# Properties predicted by machine learning for materials that may not exist

- monoclinic SrTi2O5 (C2/m): ML-r²SCAN + SOC conduction spin splitting 0.0 meV